Estimates, from a fitted model

For each compound: ML-estimated volume per atom [Å^3]; ML-estimated polycrystalline Young's modulus [GPa]
La₄Ga₈Sb (I4/mmm) is 23.5 110
KSr₃RuO₆ (R3̄c) is 14.86 130
RbK₂Ga₂B₃O₉ is 14.32 61
CdSb₂H₂F₁₄ is 13.75 26
Cs₅NaGe₂NiO₈ (C2/c) is 20.3 42
SbP₂H₇O₁₀ is 10.56 35
Dy₂Ga₈CuS₁₆ is 21.4 68
Cs₃Zr₂AsTe₁₁ is 37.0 26
Nb2Pb2Te4O15 is 15.02 90
SSb₂Cl₆ is 28.4 18
CrCo₃SiTe₂Se₃ is 19.68 72
Zn10WSi8Ir18 is 13.46 240
CdCu₃SeS₆ is 19.15 63
RbYGeSe₄ is 29.5 32
Ca2MnFeO5 is 12.12 150
Ag₂HfF₆ (P3̄m1) is 13.78 37